Estimates for ideal, clean interfaces

estimated r2SCAN+rVV10 run on fluorite-type PrH2 (111) grown on 413 MAX phase AlTi4N3 (0001) finished: work of separation = 2.42 J/m²
estimated r2SCAN+rVV10 run on tetragonal CuAl2 (110) grown on hexagonal La (0001) finished: work of separation = 2.59 J/m²
estimated r2SCAN+rVV10 run on antifluorite Rh2P (100) grown on cubic Nb3Sn (110) finished: work of separation = 5.58 J/m²
estimated r2SCAN+rVV10 run on pyrite-type PdAs2 (100) grown on tetragonal Ba2SnO4 (001) (remark: this method failed a lab check: work of separation) finished: work of separation = 0.77 J/m²
estimated r2SCAN+rVV10 run on cubic ZrRu (110) grown on rhombohedral Sb2Te2Se (0001) (remark: this method failed a lab check: work of separation) finished: work of separation = 1.79 J/m²
estimated r2SCAN+rVV10 run on orthorhombic AlO2H (100) grown on orthorhombic MgB4 (001) finished: work of separation = 0.91 J/m²
estimated r2SCAN+rVV10 run on P4/nmm BaZrN2(001) on F-43m SiC(100) finished: work of separation = 3.8 J/m²
estimated r2SCAN+rVV10 run on cubic Yb (100) grown on tetragonal Ba2HfS4 (001) (remark: this method failed a lab check: work of separation) finished: work of separation = 0.79 J/m²
estimated r2SCAN+rVV10 run on tetragonal TaO2 (101) grown on ferroelectric orthorhombic ZrO2 (210) (remark: this method failed a lab check: work of separation) finished: work of separation = 2.53 J/m²
estimated r2SCAN+rVV10 run on α-Al (110) grown on hexagonal TaB2 (10-11) finished: work of separation = 2.14 J/m²
estimated r2SCAN+rVV10 run on monoclinic MoO2 (010) grown on monoclinic GdNbO4 (110) (remark: this method failed a lab check: work of separation) finished: work of separation = 1.04 J/m²
estimated r2SCAN+rVV10 run on AlB2-type YbSi2 (11-20) grown on tetragonal Ti5Si4 (100) finished: work of separation = 2.74 J/m²